Sr2Y3In9Pd8 in F-43m | ML-r2SCAN meta-GGA | formation energy: -0.72 eV/atom
Co5Ga2As in P4/mmm | ML-r2SCAN meta-GGA | formation energy: -0.06 eV/atom
FrCuErF6 in P-6m2 | ML-r2SCAN meta-GGA | formation energy: -3.26 eV/atom
Ag2GaAsSe4 in I-4 | ML-HSE06 hybrid DFT | formation energy: -0.28 eV/atom